1. cubic Pr3Al2FeO9 [Pm-3m]: ML-HSE06 hybrid DFT (remark: 4f levels left out) predicted Eg 3.63 eV
2. Ba8Si4Ge5Te2Se4 [C2/c]: ML-DD-RSH-CAM with spin-orbit coupling predicted Eg 1.73 eV
3. triclinic Sr3YSc2W2Se12 [P1]: ML-HSE06 hybrid DFT predicted Eg 0.70 eV
4. monoclinic Ca2AlMoO5 [Cc]: ML-HSE06 hybrid DFT predicted Eg 2.55 eV
5. trigonal Rb4La2ZrRhO12 [P3]: ML-HSE06 hybrid DFT predicted Eg 1.57 eV
6. orthorhombic Na2LiF3 [Immm]: ML-HSE06 hybrid DFT predicted Eg 9.19 eV
7. monoclinic PbTiO2 [C2/m]: ML-HSE06 hybrid DFT predicted Eg 0.00 eV
8. monoclinic Zn8HfSn15O40 [Cm]: ML-HSE06 hybrid DFT predicted Eg 2.90 eV
9. LiScTa2Nb2O12 [C2/m]: ML-HSE06 hybrid DFT predicted Eg 4.66 eV
10. orthorhombic Na4GeS4 [Pnma]: ML-HSE06 hybrid DFT predicted Eg 3.61 eV
11. orthorhombic GaO2H [Pnna]: ML-HSE06 hybrid DFT predicted Eg 5.51 eV
12. triclinic C10H10Cl2N2OS [P-1]: ML-HSE06 hybrid DFT predicted Eg 3.92 eV
13. Cu2PdWTe5 [P-421m]: ML-HSE06 hybrid DFT predicted Eg 0.81 eV
14. rhombohedral Cs3Fr5(SH)4I4 [R3m]: ML-HSE06 hybrid DFT predicted Eg 4.12 eV
15. monoclinic MnGe2Te6 [C2/m]: ML-HSE06 hybrid DFT predicted Eg 0.00 eV
16. monoclinic Na8HoVRu2O12 [C2/m]: ML-HSE06 hybrid DFT (remark: 4f levels left out) predicted Eg 1.63 eV
17. triclinic Rb2HgB9Se9 [P-1]: ML-GW (G0W0 from HSE06) predicted Eg 3.77 eV
18. Li4Gd3Sb5Pt2O16 [Immm]: ML-HSE06 hybrid DFT predicted Eg 1.07 eV
19. trigonal Sr(BrO3)2 [P-3]: ML-HSE06 hybrid DFT predicted Eg 6.07 eV
20. tetragonal Sr4Mg7In2Cu4Sn2 [P4/mbm]: ML-HSE06 hybrid DFT predicted Eg 0.00 eV
21. Cs2O [Pnma]: ML-HSE06 hybrid DFT predicted Eg 2.66 eV
22. tetragonal YSeCl [P4/nmm]: an ML model of an optimally tuned hybrid with spin-orbit coupling predicted Eg 2.33 eV
23. orthorhombic HgZn2SbI3 [Pmm2]: ML-HSE06 hybrid DFT predicted Eg 1.43 eV
24. monoclinic Cs2SrAlIn2F11 [P2/m]: ML-HSE06 hybrid DFT predicted Eg 4.58 eV
25. Na3Se2S [P-62m]: ML-HSE06 hybrid DFT predicted Eg 1.30 eV
26. monoclinic Ba6Te4SeO [P2/c]: ML-HSE06 hybrid DFT predicted Eg 2.45 eV
27. monoclinic Ba4Sn2Br9Cl3O2 [Cc]: ML-HSE06 hybrid DFT predicted Eg 3.36 eV
28. monoclinic K(UO2)2(N2O4)2(OH)·2H2O [P2_1/m]: ML-HSE06 hybrid DFT predicted Eg 4.33 eV
29. tetragonal RaSrHf2O6 [P4/mmm]: ML-HSE06 hybrid DFT predicted Eg 5.30 eV
30. tetragonal Cs9HfAs8I6 [P4]: ML-GW (G0W0 from HSE06) predicted Eg 2.82 eV
31. hexagonal CsNpZn29Sb14Te24 [P-62m]: ML-HSE06 hybrid DFT predicted Eg 1.07 eV
32. orthorhombic Sc12MgCo5 [Immm]: ML-HSE06 hybrid DFT predicted Eg 0.00 eV